Surrogate-model predictions.

ML-r²SCAN+rVV10 predicts that a dilute Mn solute in Sb (space group R-3m) has an E_sol relative to the pure solute element of 0.63 eV.

ML-r2SCAN predicts that a dilute In solute in Au has an E_sol relative to the pure solute element of -0.61 eV.